Estimates, from a fitted model

For each compound: ML-estimated atomic volume [Å³]; ML-estimated incompressibility [GPa]
Fe2 O9 Pr4 is 14.5 134
C1 Cu2 Nd2 Si1 is 18.6 101
In3 S8 is 23 27.8
P4/mmm BaZn0.75Cu0.25O2 is 16.2 92
La3 Ni1 is 30 31.7
Ho1 Ir1 Sn1 is 21 133
C3 F7 Mo1 O1 S2 is 15.1 12.5
AgH3C7BrO3F is 12.7 14.8
Ho1 Pd1 Si3 is 17.2 120
Si6H5DyO8 is 13.7 30.6
C4H2AlS3 is 17.2 9.9
As1 Br1 F1 H4 N1 O4 is 12.4 16.3
C2/m Rb2NiSe2S is 29 20.5
H2 O10 Se1 Ta4 is 12.1 127
Cl3 Sb1 Sr1 (P212121) is 30 23.6
ordered Sr0.5Ca0.5AlCN3 (P1) is 13.5 83
Al1 As1 F6 is 13.3 16.7
Ge41 Mo8 is 17.0 117
AuPZr2 is 18.4 147
Ca1 K3 Nb5 Se15 is 27 26.6
Ca1 F1 Se1 is 19.2 53
B15 Rb1 is 8.8 162
Cs2 Eu1 Se4 Sn1 is 36 19.0
Ba4In4SnSe12 is 30 32.4
Al1 Ba2 Cu1 S4 is 25 52
LiCdAs is 20 52
Ge0.8B0.2 is 18.0 88
H3 Ta1 is 7.0 144
F3 Fe1 H5 N1 O1 Ta5 is 10.4 123
Mn2 O3 S2 Yb2 is 15.2 94
SrCaSn0.97Ge0.03 is 35 32.9
Sc6As9Se4S10O20F65 is 15.7 14.2